Estimated by a model fitted to DFT

Hf substituting for Ga beside Cd on the Ga site in wurtzite GaN in P63mc was studied in ML-estimated HSE06 (remark: shallow levels aren't counted), where its charge transition level (+1/0) below the conduction band minimum equals 3.13 eV.
Ga substituting for Al paired with substitutional W on the Al sublattice in alpha-Al2O3 in R-3c was studied in estimated HSE06 (remark: shallow levels aren't counted), where its +1/0 transition level relative to the CBM (downward) equals 2.9 eV.
The Hf_Zr-In_Zr complex in m-ZrO2 was studied in estimated HSE06 (remark: shallow levels aren't counted), where its transition level below conduction band (0/-1) equals 4.64 eV.
Within ML-predicted HSE06, phosphorus in place of one oxygen atom paired with scandium substituting for hafnium in polar orthorhombic HfO2 (remark: shallow levels aren't counted) is found to have a ε(+4/+2) measured down from the conduction band edge of 3.83 eV.